Task: estimate the ML-r²SCAN result for CaCuGeO₄·H₂O (#14).
Answer: ion-clamped dielectric constant 3.49

Q: What does ML-r²SCAN give for B₄O₅S (#1)?
A: The ion-clamped dielectric constant is 2.68.

Q: What does ML-r²SCAN give for Cs2SrTe2 (Cmc21)?
A: The ion-clamped dielectric constant is 3.74.

Task: estimate the ML-r²SCAN result for Ba₄Nb₂O₉ (#176).
Answer: ion-clamped dielectric constant 3.78

Task: estimate the ML-r²SCAN result for Ag₃Bi₇O₉Se₃ (#148).
Answer: high-frequency dielectric constant ε∞ (r2SCAN) 7.98

Task: estimate the ML-r²SCAN result for ordered Ba₀.₇₅Sr₀.₂₅AgTeF (#129).
Answer: ion-clamped dielectric constant 5.76

Task: estimate the ML-HSE result for Ag₂BeGeS₄ (#33).
Answer: ion-clamped dielectric constant 5.80

Task: estimate the ML-r2SCAN and r2SCAN+rVV10 result for RbKS (#129).
Answer: ion-clamped dielectric constant 3.09

Task: estimate the ML-HSE result for CsTlV₂O₆ (#15).
Answer: ion-clamped dielectric constant 3.39

Task: estimate the ML-HSE result for CsCu₂Br₃ (#215).
Answer: ion-clamped dielectric constant 3.44

Q: What does ML-HSE give for SrPr₂Se₂S₂ (#62)?
A: The ion-clamped dielectric constant is 5.96.

Q: What does ML-r²SCAN give for ordered Zr₀.₁₂₅Ti₀.₈₇₅O₂ (#1)?
A: The ion-clamped dielectric constant is 6.32.

Task: estimate the ML-r²SCAN result for SrTi(AsO₄)₂ (#12).
Answer: ion-clamped dielectric constant 3.55

Q: What does ML-r²SCAN give for ScZnB₅O₁₀ (#14)?
A: The ion-clamped dielectric constant is 3.14.

Task: estimate the ML-r2SCAN and HSE06 result for CaAl₂O₄ (#62).
Answer: ion-clamped dielectric constant 3.19

Task: estimate the ML-r²SCAN result for NaSb₃S₅ (#15).
Answer: high-frequency dielectric constant ε∞ (r2SCAN) 8.5

Task: estimate the ML-HSE result for Ba3SnO5 (P-43m).
Answer: ion-clamped dielectric constant 3.45

Q: What does ML-HSE give for Na3DyH6 (P21/c)?
A: The ion-clamped dielectric constant is 3.19.

Q: What does ML-r²SCAN give for Ba₂YGaTe₅ (#36)?
A: The high-frequency dielectric constant ε∞ (r2SCAN) is 7.59.

Task: estimate the ML-HSE06, on the structure from r2SCAN+U result for AlScV2O8 (C2/m).
Answer: ion-clamped dielectric constant 3.83

Task: estimate the ML-r²SCAN result for Sr₃FeRhO₆ (#160).
Answer: ion-clamped dielectric constant 5.09

Task: estimate the ML-r²SCAN result for FrNa₂SbS₄ (#121).
Answer: high-frequency dielectric constant ε∞ (r2SCAN) 3.74

Task: estimate the ML-r²SCAN result for LuAlO₃ (#62).
Answer: high-frequency dielectric constant ε∞ (r2SCAN) 3.81

Task: estimate the ML-HSE06, on the structure from r2SCAN result for ScYO3 (Pnma).
Answer: optical dielectric constant ε∞ calculated with HSE06 4.08

Task: estimate the ML-HSE result for Na₇CrSnSe₃S₁₆ (#62).
Answer: ion-clamped dielectric constant 4.46

Q: What does ML-r2SCAN and r2SCAN+rVV10 give for ScPSe3 (P21/m)?
A: The ion-clamped dielectric constant is 8.7.

Task: estimate the ML-HSE result for Lu₃FeO₆ (#148).
Answer: ion-clamped dielectric constant 4.02

Task: estimate the ML-r2SCAN and HSE06 result for GaB₄As₅ (#82).
Answer: ion-clamped dielectric constant 9.8

Q: What does ML-HSE give for Cs₃TaS₄ (#62)?
A: The ion-clamped dielectric constant is 3.41.

Task: estimate the ML-HSE result for BiSbF₁₀ (#14).
Answer: ion-clamped dielectric constant 2.19

Q: What does ML-r²SCAN give for HgY₂Se₄ (#82)?
A: The ion-clamped dielectric constant is 8.2.

Task: estimate the ML-HSE result for KSr₁₂Si₄O₁₈(SeO₄)₂F (#166).
Answer: ion-clamped dielectric constant 2.83